Estimates, from a fitted model

Columns: ML-estimated coefficient of linear thermal expansion [×10⁻⁶ K⁻¹]; ML-estimated formation energy [eV/atom]; ML-estimated Young's modulus [GPa]; ML-estimated atomic volume [Å^3]; ML-estimated Debye temperature [K]
cubic V₀.₈₅Cr₀.₁₅C₀.₈₇ [Fm3̄m, No. 225]: 8 -0.49 400 9.5 783
CI₃: 35 0.33 14 36 110
InNi₂C: 12 -0.01 150 12.0 316
Ti0.95Sc0.05N0.935: 9 -1.80 450 9.8 860
hexagonal Mg₀.₉₅Pb₀.₀₅ [P6₃/mmc, No. 194]: 25 -0.03 48 23 340
AlNO4: 20 -1.44 46 13.4 402
SmCr₂O₂₀: 21 -0.81 23 16.1 242
HfBe₁₃: 9 -0.18 300 8.9 864
Cr1.82Mn1.18: 15 -0.04 220 12.1 493
SiGa₄C₄: 8 0.07 240 12.4 585
Cu₈Pd: 16 -0.06 140 12.2 326
Si₂Mn₆B: 13 -0.32 240 11.4 530
CsZnCO₂: 20 -1.42 41 19.1 229
CuGe₂As₃: 8 -0.06 90 22 311
MnBr: 26 -0.84 31 24 178
W₅GeB₂: 6.8 -0.20 390 12.7 404
NdAlS₃: 13 -1.88 100 20 355
Si₅Y: 7.4 -0.21 130 19.5 499
Lu₂Pb₂O₇: 10 -2.30 190 13.2 355
CdCl: 40 -0.98 26 26 160
Na₃CaI₅: 38 -1.61 20 37 152
Sr₃Sc₂O₆: 12 -3.48 150 14.9 437
orthorhombic RbSrBr₃ [Pnma, No. 62]: 36 -2.32 21 37 147
RhClF₆: 28 -1.13 30 14.3 223